Machine-learning estimates, not calculations

{"formula": "tetragonal TiAl (101)/NaTl-type LiGa (111) interface", "xc": "surrogate r2SCAN+rVV10", "ideal work of separation [J m-2]": 1.77}
{"formula": "Pm-3m LuMg(110) on P6/mmm NbB2(10-11)", "xc": "surrogate r2SCAN+rVV10", "ideal work of separation [J m-2]": 2.99}
{"formula": "P42/mnm RuO2(100) on Pm-3n Cr3Si(110)", "xc": "surrogate r2SCAN+rVV10", "ideal work of separation [J m-2]": 6.12}
{"formula": "Fm-3m Li3Sb(100) on I41/a CaWO4(001)", "xc": "surrogate r2SCAN+rVV10", "ideal work of separation [J m-2]": 0.86}
{"formula": "fluorite-type NiSi2 (111)/orthorhombic ScGe (010) interface", "xc": "surrogate r2SCAN+rVV10", "ideal work of separation [J m-2]": 1.97}
{"formula": "cubic MgAu (110)/cubic La2O3 (110) interface", "xc": "surrogate r2SCAN+rVV10", "remark": "this method failed a lab check: work of separation", "ideal work of separation [J m-2]": 0.91}
{"formula": "orthorhombic Pd3S (001)/monoclinic PbTi3O7 (001) interface", "xc": "surrogate r2SCAN+rVV10", "remark": "this method failed a lab check: work of separation", "ideal work of separation [J m-2]": 1.2}
{"formula": "P-3m1 Ag2F(01-11) on P-3m1 MgCl2(0001)", "xc": "surrogate r2SCAN+rVV10", "remark": "this method failed a lab check: work of separation", "ideal work of separation [J m-2]": 0.36}
{"formula": "P42/nmc Nb4O5(201) on P63/mmc Hf3Al3C5(0001)", "xc": "surrogate r2SCAN+rVV10", "ideal work of separation [J m-2]": 3.26}
{"formula": "B2 YAg (111)/cubic MgAu (111) interface", "xc": "surrogate r2SCAN+rVV10", "ideal work of separation [J m-2]": 2.64}
{"formula": "L12 ScRh3 (110)/AlB2-type YSi2 (10-10) interface", "xc": "surrogate r2SCAN+rVV10", "ideal work of separation [J m-2]": 4.48}
{"formula": "Im-3m Ta(110) on P6/mmm LaGa2(10-11)", "xc": "surrogate r2SCAN+rVV10", "ideal work of separation [J m-2]": 2.91}
{"formula": "cubic RbGeI3 (100)/cubic PbS (100) interface", "xc": "surrogate r2SCAN+rVV10", "ideal work of separation [J m-2]": 0.26}
{"formula": "cubic Fe (110)/cubic VH2 (110) interface", "xc": "surrogate r2SCAN+rVV10", "ideal work of separation [J m-2]": 4.02}
{"formula": "tetragonal HgCdTe2 (100) [zincblende (110)]/tetragonal Si3Ge (112) [diamond structure (110)] interface", "xc": "surrogate r2SCAN+rVV10", "ideal work of separation [J m-2]": 1.33}
{"formula": "cubic Yb (100)/cubic Si (110) interface", "xc": "surrogate r2SCAN+rVV10", "remark": "this method failed a lab check: work of separation", "ideal work of separation [J m-2]": 2.79}